Rough figures, taken from calculations and perturbed at random.

For 1L-LaOBr/1L-WTeS, approximate r2SCAN+rVV10 with HSE06 band edges gives the CBM of LaOBr relative to WTeS as about 2.42 eV.
In approximate r2SCAN+rVV10 with HSE06 band edges, the CBM of LaOI relative to PtSe$_{2}$ associated with 1L-LaOI/1L-PtSe$_{2}$ is about 1.3 eV.
In approximate r2SCAN+rVV10 with HSE06 band edges, the CBM of ZrSe$_{2}$ relative to WTe$_{2}$ associated with ZrSe2 on WTe2 (remark: unreliable, as it has next to no gap) is about -1.00 eV.
We report the approximate r2SCAN+rVV10 with HSE06 band edges CBM of CF relative to HfS$_{2}$ for CF on HfS2 as about 0.75 eV.
Approximate r2SCAN+rVV10 with HSE06 band edges CBM of In$_{2}$Se$_{3}$-oct relative to PtO$_{2}$ for In2Se3-oct on PtO2: about -0.72 eV.
For the CBM of WSTe relative to MoTeSe for 1L-WSTe/1L-MoTeSe, the approximate r2SCAN+rVV10 with HSE06 band edges value is about 1.52 eV.
